Estimates only: a machine-learned model predicted what each named method would give, and no value below is a calculation or measurement. Some random noise has been added.

The ML-HSE06 data give the pair binding strength (energy by which the neutral pair lies below its separate neutral constituents) for the nearest-neighbour pair of substitutional Hf on the Ge site and an extra Zn atom between lattice sites in germanium as 1.7 eV.
[ML-r2SCAN] The relaxed separation work for the Pb(111)/rutile-type MgF2(110) junction incorporating an amount of Mn equivalent to 0.43 ML (remark: not checked against measurements) is 0.11 J/m2.
Turning to the Re(0001)-on-zircon-type YVO4(100) interface carrying a sheet density of 5.6e14 N atoms per cm² (remark: this method failed a lab check: a work of adhesion's change between two substrates), the ML-r2SCAN+rVV10 relaxed separation work amounts to 0.8 J/m2.
Within the ML-r2SCAN approximation, the best-site segregation energy for Na at an interstitial site at the junction of amorphous Al0.5Ca0.5O0.91N0.23 and Si3Ge(001) (remark: an idealized interface; a learned potential made the glass) takes the value -2.3 eV.
ML-r2SCAN+rVV10 puts the relaxed work of separation for fluorite-type CaF2(111) covered first with 2.2 atoms of N per square nanometre and then with Pt3Sn(111) (remark: this method failed a lab check: a work of adhesion's change between two substrates) at about 0.5 J/m2.
Turning to the first-neighbour pair formed by an interstitial Ag atom and the S_Sb substitutional defect in GaSb, the ML-HSE06 complex binding energy (sum of the two neutral formation energies minus that of the neutral pair) amounts to 0.2 eV.
Q: What is the ML-r2SCAN interface segregation energy for the F interstitial at the interface of Si(111) with an overlayer of Nb3Ga (remark: an idealized interface)? A: -1.7 eV.
Applied to S at an interstitial site held at a monovacancy with one Sn substituted in its first shell in germanium (remark: all defects neutral), ML-HSE06 gives the binding energy of the added interstitial as 2.8 eV.
The predicted pair dissociation energy (energy needed to split the neutral pair into isolated neutral defects) for the 1NN complex of Te on the S sublattice with the Ta_Mo substitutional defect in bulk 2H-MoS2, using ML-HSE06, is 0.58 eV.
For an extra Ti atom between lattice sites added to the vacancy-centred Te4V cluster in silicon, we find the ML-HSE06 sequential binding energy (energy with which the preformed neutral cluster holds one further neutral interstitial) to be 0.30 eV.
For a single S interstitial with the Ta_i defect as its nearest neighbour in BAs (F-43m), the complex binding energy (sum of the two neutral formation energies minus that of the neutral pair) at the ML-HSE06 level of theory is 1.0 eV.
We consider the Re-on-W substitution directly beside the Ni adatom in monolayer WS2, for which the ML-HSE06 complex binding energy (sum of the two neutral formation energies minus that of the neutral pair) is 1.7 eV.
The predicted complex binding energy (sum of the two neutral formation energies minus that of the neutral pair) for the 1NN complex of interstitial H with one Y atom in place of a host Ge atom in SiGe, ordered as zinc blende (the real alloy is random), using ML-HSE06, is about 2.1 eV.
In the ML-HSE06 description of one Si atom in place of a host O atom in the first coordination shell of the W-on-Ge substitution in GeO2 (P42/mnm) (remark: all defects neutral), the pairwise binding energy is -0.9 eV.
Going by ML-HSE06, the pairing energy (isolated neutral defects minus neutral pair, positive if bound) for substitutional C on the Al site with Fe at an interstitial site as its nearest neighbour in Al2O3 (C2/m) should be 3.46 eV.
Result for a layer of Ir(111) on a substrate of Nb2O5(110) (B-type pentoxide structure) with 1.4e15 Mg atoms per square centimetre sandwiched between them (remark: this method failed a lab check: a work of adhesion's change between two substrates), ML-r2SCAN+rVV10 level, relaxed separation work: 3.0 J/m².
[ML-HSE06] The binding energy for a single Mn interstitial as a nearest neighbour of the Sr_Si substitutional defect in Si (Fd-3m) (remark: all defects neutral) is about 2.33 eV.
